Estimates, from a fitted model

Table. ML-estimated a lattice parameter [Å].
Gd7Sc3Si5Ni3 (P63/mmc), 7.71
BeOsF6 (R-3), 5.425
Li2CaP4O12 (P4/nbm), 9.12
RbCo0.1701Cu5.4999 (Pm-3m), 5.980
Cu2.05Mg0.98Sn0.99Se0.8S3.2 (I-42m), 5.384
KCl0.53Br0.47F4 (I4/mcm), 7.25
BiAgON0.4S0.6 (P4/nmm), 4.262
LiAlGeTe4 (I-4), 6.49
CoIn6Sn6 (P6/mmm), 7.22
GaI (P42/ncm), 5.162
Fe2PO4 (Fd-3m), 8.92
CeBi2O2 (P4/nmm), 4.058
Ce10HfCd3 (P63/mmc), 7.72
Ni2.95Ga0.25Si0.75 (P63/mmc), 4.725
LiN12 (P6/mmm), 7.13
LuAg (Pm-3m), 3.532
Ca3GaN3 (P4/mmm), 5.226
ordered Al2.5Ga0.5Te5 (I4/mcm), 10.78
TaSnRh2 (I4/mmm), 5.017
Y5Sn4 (P63/mcm), 9.45
VZnGaFe (Fm-3m), 6.272
Al2V6Ni3H6O18 (R-3), 6.34
LaFe1.82Si2Ni0.18 (I4/mmm), 4.035
La4PtRh (F-43m), 11.69